All results below come from a machine-learned surrogate that estimates what the named method would give; none is a calculation or measurement. Some random noise has been added.

For the first-neighbour pair formed by an interstitial Mo atom and Ag on the Zr sublattice in zircon, ZrSiO4, the binding energy (energy released when two neutral defects form a neutral pair) at the ML-estimated HSE06 level of theory is 8.0 eV.
Note that the ML-estimated HSE06 defect-pair binding energy for a complex of Si at a site normally held by Te and F substituting for Mo at nearest-neighbour separation in monolayer MoTe2 (remark: all defects neutral) is about 3.1 eV.
Q: What is the ML-estimated HSE06 pair binding energy for Cu2O with Pt at an interstitial site sitting right next to S on the O sublattice (remark: all defects neutral)? A: 0.5 eV.
Turning to Al occupying one Mo site paired with the Ti-on-Mo substitution at nearest-neighbour distance in monolayer MoS2, the ML-estimated HSE06 association energy (energy released on pairing, with all species neutral) amounts to 0.9 eV.
For the O interstitial and substitutional Cd on the Zn site side by side in ZnO (P63mc), ML-estimated HSE06 gives the pairing energy (isolated neutral defects minus neutral pair, positive if bound) as about -0.19 eV.
Our ML-estimated HSE06 estimate of the neutral-pair binding energy for Be occupying one Hf site immediately neighbouring Pd at a site normally held by Hf in polar orthorhombic HfO2 is 0.72 eV.
Checked the ML-estimated HSE06 pair binding energy for the nearest-neighbour configuration of the Al-on-Zr substitution and a vacant Hf site in HfZrO4 (remark: all defects neutral) and got 0.3 eV.
As for the 1NN complex of a single Cl atom replacing O with substitutional Au on the Sc site in bixbyite Sc2O3 (remark: all defects neutral), the defect-defect binding energy with ML-estimated HSE06 comes out at 4.80 eV.
What does ML-estimated HSE06 give for the defect-defect binding energy of a complex of one Sb atom in place of a host As atom and an interstitial vanadium atom at nearest-neighbour separation in AlAs (remark: all defects neutral)? 0.9 eV.
Density functional theory with ML-estimated HSE06 puts the binding energy (energy released when two neutral defects form a neutral pair) for a vacant Ga site immediately neighbouring a single Cr atom replacing Ga in In0.5Ga0.5As, with In and Ga in alternate (001) planes (the real alloy is mostly random) at 0.7 eV.
Result for a pair of adjacent defects in InGaAs2 comprising the Ga monovacancy and Al occupying one Ga site, ML-estimated HSE06 level, binding energy (cost of moving the two defects far apart, all species neutral): 0.2 eV.
Question: For the Ni-on-Hf substitution in the first coordination shell of a single N interstitial in HfO2 (Pca21) (remark: all defects neutral), what is the defect-pair binding energy in ML-estimated HSE06? Answer: 2.15 eV.
In ML-estimated HSE06, the binding energy associated with F occupying one O site and H at an interstitial site side by side in cuprite Cu2O (remark: all defects neutral) is 2.5 eV.
Our ML-estimated HSE06 estimate of the binding energy (separated minus paired, all defects neutral) for S occupying one O site and interstitial N on neighbouring sites in In2O3 (Ia-3) is about 1.3 eV.
For the 1NN complex of Bi substituting for As with the O_As substitutional defect in zinc-blende BAs (remark: all defects neutral), the ML-estimated HSE06 pairwise binding energy is 0.6 eV.
Our ML-estimated HSE06 estimate of the neutral-pair binding energy (positive when the pair is more stable than its separate neutral parts) for the Na_i defect adjacent to the Al interstitial in TiO2 (P42/mnm) is about 0.41 eV.
